Surrogate-model predictions

estimated HSE06 predicts that the oxygen vacancy beside a Si_O substitution in monoclinic HfO2 (remark: shallow levels aren't counted) has a thermodynamic +4/+2 level above the valence band of 2.4 eV. ML-r2SCAN predicts that the 0 state of vacancy-mediated Fe_C (V_C partner) in 4H-SiC has a migration enthalpy of 4.73 eV. ML-estimated HSE06 predicts that Ru on interstitial sites in the +1 charge state in GaN (wurtzite) has a migration barrier of 1.35 eV.